ML-HSE06 gives the v_V defect in Pd3S8V2 (space group Pbam) (remark: further charges may be stable) a transition level below conduction band (+1/0) of 0.64 eV.
ML-r²SCAN predicts that CLa2N2O4Zr (space group R3m) has a mean longitudinal polar phonon of 59.4 meV.
ML-r²SCAN predicts that C2Ca4SSr (space group P-6m2) has a states at the Fermi level of 0.363 per eV per atom.
ML-r²SCAN shifted to the HSE06 gap gives N8S3SeTe8Y16 (space group Pm) a birefringence at 589 nm of 0.209.